amorphous Sc–Si–Mg–O (22 at.% Sc, 13.3 at.% Si, 2.7 at.% Mg and 62.1 at.% O) | ML-r²SCAN (remark: a learned potential made the glass) | formation energy -3.34 eV/atom
amorphous Ge–Ti–O (24 at.% Ge, 9.3 at.% Ti and 66.7 at.% O) | ML-r²SCAN (remark: a learned potential made the glass) | formation energy -2.35 eV/atom
amorphous Si–Sr–Ta–O (15.1 at.% Si, 14.4 at.% Sr, 7.4 at.% Ta and 63.1 at.% O) | ML-r²SCAN (remark: a learned potential made the glass) | formation energy -3.13 eV/atom
amorphous Ta–Si–Ti–O (17.9 at.% Ta, 10.9 at.% Si, 1.5 at.% Ti and 69.7 at.% O) | ML-r²SCAN (remark: a learned potential made the glass) | formation energy -2.92 eV/atom
amorphous GeSbTe (atomic ratio Ge:Sb:Te = 23:20:57) | ML-r²SCAN+D3 (remark: a learned potential made the glass) | formation energy 0.02 eV/atom
amorphous Si–Sr–Ti–O (30.1 at.% Si, 2.7 at.% Sr, 1.4 at.% Ti and 65.8 at.% O) | ML-r²SCAN (remark: a learned potential made the glass) | formation energy -2.96 eV/atom
amorphous SnSiSe (atomic ratio Sn:Si:Se = 18:10:72) | ML-r²SCAN+D3 (remark: a learned potential made the glass) | formation energy -0.25 eV/atom
amorphous Ta–Si–Al–O (11.3 at.% Ta, 11.3 at.% Si, 10.6 at.% Al and 66.8 at.% O) | ML-r²SCAN (remark: a learned potential made the glass) | formation energy -2.97 eV/atom